Estimated by a model fitted to DFT

Calculations on P41212 SiO2(001) on R-3m UO2F2(0001) with estimated r²SCAN+rVV10 yield a work of separation of 1.23 J/m2.

With estimated r²SCAN+rVV10, we obtain for WC (11-20) on Ni<sub>2</sub>Si (001) a work of separation of 5.07 J/m2.

With estimated r²SCAN+rVV10, we obtain for ZnF<sub>2</sub> (100) on SnF<sub>4</sub> (001) a work of separation of 0.23 J/m2.

Calculations on TiSi<sub>2</sub> (010) (Fddd) on AlPO<sub>4</sub> (0001) with estimated r²SCAN+rVV10 (remark: this method failed a lab check: work of separation) yield a work of separation of 1.37 J/m2.

With estimated r²SCAN+rVV10, we obtain for NiSi<sub>2</sub> (111) on NbRh<sub>3</sub> (100) a work of separation of 4.34 J/m2.

With estimated r²SCAN+rVV10, we obtain for NbC (100) on Mg<sub>2</sub>Sn (110) (remark: this method failed a lab check: work of separation) a work of separation of 1.06 J/m2.

With estimated r²SCAN+rVV10, we obtain for hexagonal YSi<sub>2</sub> (10-10) on SrPd<sub>2</sub> (100) a work of separation of 3.02 J/m2.

Calculations on the Ca (001)–VN (001) interface with estimated r²SCAN+rVV10 (remark: this method has passed no lab check, and failed one on pairs that react) yield a work of separation of 1.47 J/m2.